# Estimates from a network trained on simulations for materials that may not exist

When ZrMn5Ga7 [Imm2] is calculated with ML-r2SCAN, the compression modulus is 88 GPa.

When Zr5Pd5P2Sn8 [P2/c] is calculated with ML-r2SCAN, the compression modulus is 115 GPa.

We ran ML-HSE06 with spin–orbit coupling on the InxAl1−xAs (x = 0.5)/InP interface on Ge0.875Sn0.125(110) (remark: this method failed a lab check) and found that its conduction-band edge of InP above that of In0.5Al0.5As is -0.24 eV.

We ran ML-r²SCAN+rVV10 on trigonal ZrS2(0001) with an orthorhombic Ir2Si(100) overlayer (remark: this method failed a lab check) and found that its work of separation per unit area is 1.68 J/m^2.

When HgFe2Si2O7 [P-1] is calculated with ML-GW (G₀W₀@r²SCAN), the predicted E_gap is 2.14 eV.

We ran ML-r2SCAN on Sr6Sn2NSe [Fm-3m] and found that its α_V/3 at 300 K is 14.3 ×10⁻⁶ K⁻¹.

We ran ML-r²SCAN+rVV10 on cubic VIr3(110) with a cubic LaBi(100) overlayer (remark: this method failed a lab check) and found that its work of separation per unit area is 2.80 J/m^2.

We ran ML-r²SCAN+rVV10 with HSE06 band edges on a trigonal BeF2(10-10)/cubic InP(110) heterostructure and found that its valence-band edge of BeF2 above that of InP is -5.98 eV.